Values estimated by a neural network (not calculations)

crystal; space group; case; theory; remark; result
a-C-H (42 at.% H, balance C, density 1.716 g/cm³); -; -; ML-r2SCAN+rVV10; a learned potential made the glass; E_form 0.14 eV/atom
F-43m AlP(110) on F-43m CdS(110); -; -; ML-r2SCAN+rVV10 with HSE06 band edges; -; ΔEv (AlP relative to CdS) 0.63 eV
a-Si0.07Sb0.06Te0.87; -; -; an ML model of a learned potential; -; mass density (ρ) 5.59 g/cm^3
Sr0.5Pb0.5Zr0.75Ti0.25O3/CaHf0.75Sn0.25O3 heterojunction on a (001) KTa0.75Nb0.25O3 substrate; -; -; an ML model of a dielectric-dependent hybrid + spin-orbit coupling; this method failed a lab check; ΔEv (Sr0.5Pb0.5Zr0.75Ti0.25O3 relative to CaHf0.75Sn0.25O3) 1.46 eV
RhGa deposited on InAlAs2(110); -; -; ML-r2SCAN; -; interfacial energy γ 0.85 J/m²
amorphous Si61P39 oxide; -; -; ML-r2SCAN with HSE06's shift; "a learned potential made the glass; this method failed a lab check"; estimated Eg (Tauc) 7.70 eV
CaGa2As2; R-3m; Pb atom occupying an As lattice site (Pb(As)); ML-HSE06; further charges may be stable; (0/−1) acceptor level above the valence band 0.00 eV
Li3Ag5PbSb3; R3m; -; ML-HSE06; -; estimated energy gap 0.00 eV
Al8Ga7CoRh8O36; P1; Mn atom occupying a Rh lattice site (Mn(Rh)); ML-r2SCAN with HSE06 band edges; further charges may be stable; (0/−1) acceptor level above the valence band 2.34 eV
scandium diiodide (ScI2); P6_3mc; -; ML-HSE06; -; estimated energy gap 0.42 eV
Ag deposited on β-Ga2O3(001); -; -; ML-r2SCAN with HSE06 band edges; this method failed a lab check; ΦBn 1.27 eV
In0.125Ga0.875As0.125Sb0.875/Zn0.1875Mg0.8125S0.625Te0.375 heterojunction on a (001) InP substrate; -; -; ML-HSE06 + spin-orbit coupling; this method failed a lab check; ΔEc (Zn0.1875Mg0.8125S0.625Te0.375 relative to In0.125Ga0.875As0.125Sb0.875) 0.39 eV